crystal, symmetry, case, functional, ionization potential [eV]
Sr2ZnSiS5, P21, (203) surface, ML-r2SCAN, 5.34